{"compound": "NaK₂TbV₂O₈", "space_group": "P-3m1", "system": "(0001) face, from the bulk band edges", "method": "ML-HSE", "remark": "4f levels left out", "ionization energy [eV]": 7.1}
{"compound": "Cd₂InP₄", "space_group": "Pnma", "system": "(100) face, from the bulk band edges", "method": "ML-r²SCAN", "ionization energy [eV]": 5.0}